Formula, Symmetry, Method, Effective mass of a hole (m*_h) [m_e]
RbSr4(BO3)3, Pnma, ML-DFT-r2SCAN, 7.6